Mg3Ga9As11 in R3m by ML-HSE06 hybrid DFT (remark: without LO-TO splitting) → highest phonon wavenumber at q = 0 (without LO–TO splitting) 330 cm-1
CaCo3Ga2 in P6/mmm, (10-12) surface by ML-RPBE → RPBE adsorption energy of CO -1.88 eV
manganese in P4$_{1}$32, Pt as a dilute alloying solute by ML-r2SCAN meta-GGA → E$_{sol}$ relative to the pure solute element -1.30 eV
AgMn$_{2}$S$_{4}$(110) surface in Fd$\bar{3}$m by ML-r2SCAN+rVV10 → electron work function 5.55 eV